formula; space group; system; method; surface energy γ [J m-2]
Ni₂Pt₆Ga; C2/m, no. 12; (001) slab; ML-r2SCAN; 1.60
CdZn₂O₃; Cmc2₁, no. 36; (010) slab; ML-r2SCAN; 1.06